# Output of a DFT surrogate for known or invented materials (not calculations)

Task: estimate the ML-HSE06 hybrid DFT result for tetragonal Li4Mn4GeN2Se (I4/mmm, #139).
Answer: estimated band gap 0.1 eV

Q: What does ML-r2SCAN+rVV10 give for monoclinic Cu2CdSiTeS3 (Cm, #8)?
A: The electron effective mass is 0.22 m_e.

Task: estimate the ML-HSE06 + spin-orbit coupling result for an In0.25Al0.75As/InAs0.25P0.75 heterostructure, pseudomorphic on GaAs0.25P0.75(001) (remark: this method failed a lab check).
Answer: electron barrier from the first layer into the second -0.3 eV

Task: estimate the ML-r2SCAN meta-GGA result for orthorhombic Sc10ZrO2N10 (Cmc21, #36).
Answer: electron effective mass 0.4 m_e

Q: What does ML-HSE06 + spin-orbit coupling give for a Si0.75Ge0.125Sn0.125/Si heterostructure, pseudomorphic on Si0.6875Ge0.3125(001) (remark: this method failed a lab check)?
A: The hole barrier from the first layer into the second is 0.5 eV.

Q: What does an ML model of a dielectric-dependent hybrid + spin-orbit coupling give for β-Al0.75In0.25GaO3/β-AlGaO3 on β-Al0.5Ga1.5O3(−201) (remark: this method failed a lab check)?
A: The electron barrier from the first layer into the second is 0.3 eV.

Q: What does ML-r2SCAN meta-GGA give for W2PdPtCu2Sn2 (P-4m2)?
A: The bulk modulus is 183 GPa.

Q: What does ML-r2SCAN+rVV10 with HSE06 band edges give for NbN(100)/single-layer MoSSe (S side down) (remark: this method failed a lab check)?
A: The electron barrier is 0.3 eV.

Q: What does ML-r2SCAN+D3 give for amorphous As35Si15S38Se12 (remark: a learned potential made the glass)?
A: The estimated gap without tail states is 2.1 eV.

Task: estimate the ML-r2SCAN meta-GGA result for Al/H-terminated diamond(100).
Answer: interface energy 1.3 J/m²

Task: estimate the ML-r2SCAN meta-GGA result for rhombohedral MgBe4O5 (R3m, #160).
Answer: estimated band gap 5.5 eV

Task: estimate the ML-r2SCAN with HSE06 band edges result for a C-on-Al antisite in hexagonal Al5C3N (P63mc, #186) (in the growth that favours it most) (remark: further charges may be stable).
Answer: formation energy with Fermi level in mid gap 2.6 eV

Q: What does ML-HSE06 hybrid DFT give for orthorhombic CrSb3 (Cmmm, #65)?
A: The estimated band gap is 0.0 eV.

Q: What does ML-r2SCAN meta-GGA give for the tetragonal Sc2Al2Os3W (0 0 1) surface (P4mm, #99)?
A: The work function is 3.1 eV.

Task: estimate the ML-r2SCAN meta-GGA result for Pt/Yb site exchange in monoclinic YbPt (C2/c, #15) (charge: 0).
Answer: energy to exchange two nearby atoms 4.0 eV

Task: estimate the ML-r2SCAN+rVV10 with HSE06 band edges result for P63/mmc Re(0001) on Pnma MoO3(100) (remark: this method failed a lab check).
Answer: electron barrier 0.2 eV